Estimated by a model fitted to DFT

Crystal & Space group & Case & Method & Remark & Result \\
\hline
HfSiO4 & I41/amd & Ta atom occupying a Si site next to the Hf vacancy & surrogate HSE06 & shallow levels aren't counted & -4/-5 thermodynamic level (from VBM) 7.03 eV \\
ZB GaAs & - & 1NN complex of substitutional Al on the Ga site with a single Ga interstitial & surrogate HSE06 & shallow levels aren't counted & E(+3/+1) − E_VBM 0.41 eV \\
monoclinic HfO2 & - & extra, interstitial F atom paired with interstitial N & ML-estimated HSE06 & shallow levels aren't counted & ε(-2/-4) above the valence band maximum 3.9 eV \\
Hf0.5Zr0.5O2 in hafnia's polar orthorhombic form, with Hf and Zr in alternate (001) planes & - & As at a site normally held by O with one La atom in place of a host Hf atom as its nearest neighbour & surrogate HSE06 & shallow levels aren't counted & ε(+4/+2) above the valence band maximum 1.92 eV \\
rhombohedral LaAlO3 & R-3c & Cu on the Al sublattice in the first coordination shell of one Fe atom in place of a host La atom & ML-estimated HSE06 & shallow levels aren't counted & location of ε(0/-1) above the valence band edge 1.18 eV \\
diamond cubic Si & Fd-3m & complex of In substituting for Si and a N atom at an interstitial site & estimated HSE06 & shallow levels aren't counted & transition level above valence band (0/-1) 1.12 eV \\
theta-Al2O3 & C2/m & nearest-neighbour configuration of N on the O sublattice and the Si-on-O substitution & surrogate HSE06 & shallow levels aren't counted & position of the -1/-2 level above the VBM 5.41 eV \\
4H-SiC & - & O on the C sublattice immediately neighbouring the La_C substitutional defect & ML-estimated HSE06 & shallow levels aren't counted & thermodynamic +1/0 level above the valence band 2.39 eV \\
rutile TiO2 & P42/mnm & nearest-neighbour configuration of Cu at an interstitial site and Zn on the Ti sublattice & surrogate HSE06 & shallow levels aren't counted & ε(+3/+2) − E_V 0.21 eV \\
monoclinic ZrO2 & P21/c & substitutional Y on the Zr site directly beside a single As atom replacing Zr & ML-predicted HSE06 & shallow levels aren't counted & 0/-2 ionization level above the VBM 3.38 eV \\
α-quartz SiO2 & - & S-on-O substitution immediately neighbouring F at an interstitial site & ML-HSE06 & shallow levels aren't counted & +2/+1 level relative to the VBM 0.43 eV \\
rutile GeO2 & - & B_Ge-C_O pair & estimated HSE06 & shallow levels aren't counted & transition level above valence band (-2/-3) 3.68 eV \\
C & Fd-3m & O on C's site next to Ti on C's site & ML-HSE06 & shallow levels aren't counted & ε(+2/+1) − E_V 0.2 eV \\
hexagonal GaN & - & nearest-neighbor pair of a Ga interstitial and Lu on the Ga site & ML-estimated HSE06 & shallow levels aren't counted & +1/-1 charge-state transition energy above the VBM 3.08 eV \\
wurtzite AlN & - & Ge_Al-Nb_Al pair & ML-predicted HSE06 & shallow levels aren't counted & E(0/-1) − E_VBM 4.33 eV \\
MgO & Fm-3m & complex of a Te atom occupying an O site and an extra, interstitial F atom & ML-HSE06 & shallow levels aren't counted & thermodynamic 0/-1 level above the valence band 2.32 eV \\